Estimated by a model fitted to DFT

compound & functional & remark & work of separation [J/m²] \\
\hline
HoAs(100)/Nb(111) stack & ML-estimated r2SCAN+rVV10 & - & 2.33 \\
TbAs(100)/Nb$_{2}$B$_{3}$(010) stack & ML-estimated r2SCAN+rVV10 & - & 2.35 \\
Pm-3m ErMg(110) on P63/mmc Ti2AlN(0001) & ML-estimated r2SCAN+rVV10 & - & 3.15 \\
Rb$_{2}$Te(110)/CdO(100) stack & ML-estimated r2SCAN+rVV10 & - & 0.41 \\
GdNbO$_{4}$(22-1)/AgScSe$_{2}$(10-10) stack & ML-estimated r2SCAN+rVV10 & - & 1.18 \\
Pt$_{2}$Si(101)/Pt$_{2}$Ge$_{3}$(100) stack & ML-estimated r2SCAN+rVV10 & - & 2.62 \\
Pmmn TaNi3(001) on P63/mmc AgAlO2(11-20) & ML-estimated r2SCAN+rVV10 & this method failed a lab check: work of separation & 1.83 \\
P6222 NbGe2(10-11) on P4/mmm FePt(100) & ML-estimated r2SCAN+rVV10 & - & 3.78 \\
Pm-3m CoGa(110) on I-4 Zr3Te(110) & ML-estimated r2SCAN+rVV10 & - & 3.84 \\
TiW(111) [bcc (111)]/hexagonal ZnS(0001)B stack & ML-estimated r2SCAN+rVV10 & this method failed a lab check: work of separation & 2.94 \\
Ir(001)/YF$_{3}$(010) & ML-estimated r2SCAN+rVV10 & this method failed a lab check: a work of adhesion's change between two substrates & 0.48 \\
PtAs$_{2}$(100)/RuP$_{2}$(101) stack & ML-estimated r2SCAN+rVV10 & - & 3.03 \\
cubic ZrO$_{2}$(110)/CdZnTe$_{2}$(100) [zincblende (110)] stack & ML-estimated r2SCAN+rVV10 & - & 0.66 \\
GaS(0001)/SrZn$_{2}$P$_{2}$(0001) stack & ML-estimated r2SCAN+rVV10 & - & 0.3 \\
MoB$_{2}$(10-14)/Mn$_{2}$Au(110) stack & ML-estimated r2SCAN+rVV10 & - & 3.06 \\
Fm-3m TaN(100) on Pm-3m RuAl(111) & ML-estimated r2SCAN+rVV10 & - & 4.31 \\